Estimates for ideal, clean interfaces

* film of Nb<sub>3</sub>Te<sub>4</sub>(10-10) on Ti<sub>3</sub>SiC<sub>2</sub>(0001): surrogate r2SCAN+rVV10 work of separation 2.5 J/m2
* HfSiO<sub>4</sub>(101) with a Pt<sub>3</sub>Sn(111) overlayer: surrogate r2SCAN+rVV10 (remark: this method failed a lab check: a work of adhesion's change between two substrates) work of separation 1.3 J/m2
* film of Pd<sub>2</sub>B(110) on BiNbO<sub>4</sub>(010): surrogate r2SCAN+rVV10 (remark: this method failed a lab check: work of separation) work of separation 0.8 J/m2
* P63/mmc NbSe2(0001) on I4/mmm Ca2ZnN2(001): surrogate r2SCAN+rVV10 (remark: this method failed a lab check: work of separation) work of separation 0.9 J/m2